crystal  symmetry  theory  predicted E_gap [eV]
Au(BH4)H  P4/n  ML-HSE06 hybrid DFT  3.1